- NiSi(001)/Ge2Sb2Te5(0001) interface: ML-r2SCAN+rVV10 with HSE06 band edges (remark: this method failed a lab check) electron barrier -0.04 eV